## Zr2SnTe6 (P-31m, No. 162)
ML-r2SCAN+rVV10 results
predicted E_gap: 0.00 eV

## Zr2LiN3 (Immm, No. 71)
ML-r2SCAN meta-GGA results
hole effective mass m_h*: 0.63 m_e

## amorphous In90Hf10 oxide
ML-r2SCAN+rVV10 results
remark: a learned potential made the glass
formation energy E_f: -2.01 eV per atom

## (100) β-P4S3I2 surface
ML-r2SCAN+rVV10 results
valence band maximum below the vacuum level: 6.04 eV

## film of Pb (001) on anti-CdI2-structured Nb2C (01−12)
ML-r2SCAN+rVV10 results
remark: this method failed a lab check
interface separation energy: 2.25 J/m²

## Mo3GaAl8Nb6F (P2/m, No. 10)
ML-r2SCAN meta-GGA results
Drude plasma frequency: 2.57 eV

## ordered Ta3Si0.875Ge0.125 (C2/m, No. 12)
ML-r2SCAN meta-GGA results
formation enthalpy: -0.38 eV per atom

## Bi (01-12)–ML MoSi2N4 interface
ML-r2SCAN+rVV10 with HSE06 band edges results
remark: this method failed a lab check
n-type SBH: 0.38 eV

## RhNiCa2O6 (P21/c, No. 14)
ML-r2SCAN+U results
hole effective mass m_h*: 4.2 m_e

## CdBi2O4 (C2/m, No. 12)
ML-r2SCAN+U results
bulk modulus K: 48.3 GPa

## NiRb2I5 (I4mm, No. 107)
ML-HSE06 hybrid DFT results
predicted E_gap: 0.18 eV

## NiSrF6 (R-3m, No. 166), thulium dopant on a strontium site
ML-HSE06 hybrid DFT results
remark: further charges may be stable; 4f levels left out
(+1/0) level relative to the valence band maximum: 2.13 eV